| Compound | Space group | Case | Functional | Remark | Result |
|---|---|---|---|---|---|
| Ca$_2$OsC$_2$ | Pnma, no. 62 | - | ML-r²SCAN, from the Fermi surface | - | directionally averaged Drude plasma energy 2.05 eV |
| amorphous Zn34S44Te22 | - | - | ML-r²SCAN+rVV10 | a learned potential made the glass | ΔE$_{form}$ -0.43 eV atom⁻¹ |
| Zn$_2$W$_3$O$_8$ | Cmm2, no. 35 | - | ML-hybrid DFT (HSE06) | - | estimated VBM–CBM gap 2.35 eV |
| La6Ti9Ru4Rh2 | P321 | - | ML-DFT (r2SCAN) | - | elastic shear modulus 21.4 GPa |
| YAlN$_2$ | Pbcm, no. 57 | (010) facet | ML-r²SCAN+rVV10 | - | surface energy 1.76 J m⁻² |
| In0.5625Al0.4375As/AlP on InP(001) | - | - | ML-HSE06+SOC | this method failed a lab check | valence band offset of In$_{0.5625}$Al$_{0.4375}$As with respect to AlP 0.39 eV |
| TiRu$_2$Ir$_5$ | P4/mmm, no. 123 | - | ML-DFT (r2SCAN) | - | bulk modulus B 337 GPa |
| zircon TbVO$_4$ | - | - | ML-GW (G0W0 from r²SCAN) | 4f levels left out | estimated VBM–CBM gap 5.27 eV |
| FeTe3O7Cl | P21/c | - | ML-r²SCAN+U and HSE06 | - | ion-clamped dielectric constant 4.36 |
| amorphous Ge21In22Se38Te19 | - | - | ML-r²SCAN+rVV10 | a learned potential made the glass | ΔE$_{form}$ -0.29 eV atom⁻¹ |
| BaTiO$_3$/LaGa$_x$Sc$_{1-x}$O$_3$ (x = 0.5) (substrate: KTa$_{0.5}$Nb$_{0.5}$O$_3$(001)) | - | - | an ML model of a dielectric-dependent hybrid+SOC | this method failed a lab check | valence band offset of BaTiO$_3$ with respect to LaGa$_{0.5}$Sc$_{0.5}$O$_3$ 0.27 eV |
| amorphous As60Se40 | - | - | ML-r²SCAN+rVV10 | a learned potential made the glass | E-modulus 17.5 GPa |
| Sr2InS4 | P-1 | S and In on each other's sites, charge: 0 | ML-r²SCAN+rVV10 | - | swap energy ΔE$_{swap}$ for two nearby atoms 3.20 eV |
| P$_2$F$_5$ | C2/c, no. 15 | absolute temperature 300 K | ML-r²SCAN+U | - | isotope-pure lattice thermal conductivity (LTC) 1.08 W/(m K) |
| Na$_2$AgAlP$_2$ | Ibam, no. 72 | Al$_{\mathrm{i}}$ defect | ML-hybrid DFT (HSE06) | further charges may be stable | (0/-) thermodynamic transition level above the valence band edge 1.60 eV |
| Ra$_2$Ba$_2$AgAsS$_3$ | P6$_3$/mmc, no. 194 | (11$\bar{2}$8) facet | ML-DFT (r2SCAN) | - | surface energy 0.61 J m⁻² |
| SmMoO$_4$Br | P$\bar{1}$, no. 2 | (11$\bar{2}$) facet | ML-DFT (r2SCAN) | 4f levels left out | IP 7.26 eV |
| SrCa$_2$SeS$_4$ | Cm, no. 8 | - | ML-DFT (r2SCAN) | - | bulk modulus B 45.7 GPa |
| YSnNbO6 | P212121 | - | ML-hybrid DFT (HSE06) | - | ion-clamped dielectric constant 4.20 |
| a-Al$_{30.2}$B$_{8.3}$Zr$_{1.2}$O$_{60.2}$ | - | - | ML-r²SCAN with HSE06's shift | a learned potential made the glass; this method failed a lab check | estimated E$_g$ (Tauc) 5.85 eV |
| TaN | C2/m, no. 12 | - | ML-r²SCAN, quasi-harmonic to first order | - | α$_V$/3 at 300 K (r2SCAN) 4.5 ppm/°C |
| NiCoO2 | P63/mmc | - | ML-r²SCAN+U | - | elastic shear modulus 85 GPa |
| tetragonal Ba$_2$ZrS$_4$(101)/rhombohedral KLaO$_2$(10$\bar{1}$4) interface, lattice match 2 | - | - | ML-r²SCAN+rVV10 with HSE06 band edges | - | valence band offset of Ba$_2$ZrS$_4$ with respect to KLaO$_2$ 0.92 eV |
| R-3m RbLaSe2(0001) on Fd-3m Ge(100) | - | - | ML-r²SCAN+rVV10 with HSE06 band edges | - | valence band offset of RbLaSe$_2$ with respect to Ge -0.49 eV |
| Tl$_2$PbCl$_8$ | C2/m, no. 12 | - | ML-r²SCAN+rVV10 | - | effective mass of electrons 0.73 m0 |
| Li$_2$MgAs$_2$ | P31m, no. 157 | - | ML-r²SCAN+rVV10 | - | ħω_p 2.16 eV |
| K2SnS3 | P21/c | (023) surface | ML-DFT (r2SCAN) | - | surface energy 0.22 J m⁻² |
| TlV$_7$Si$_{29}$As | P2$_1$/m, no. 11 | - | ML-DFT (r2SCAN) | - | estimated VBM–CBM gap 0.00 eV |
| Sc4In2Sb5S2 | P2 | - | ML-r²SCAN+rVV10 | - | E$_{form}$ -1.01 eV atom⁻¹ |
| SrScGe4N7 | P63mc | - | ML-DFT (r2SCAN) | - | elastic shear modulus 99 GPa |
| a-Zn$_{16.6}$In$_{9.5}$Sn$_{9.5}$Ga$_{5.8}$O$_{58.6}$ | - | - | ML-r²SCAN+rVV10 | a learned potential made the glass | E-modulus 109 GPa |
| hexagonal LaSeF(0001)/cubic SiGe(110) interface | - | - | ML-r²SCAN+rVV10 with HSE06 band edges | - | valence band offset of LaSeF with respect to SiGe -1.50 eV |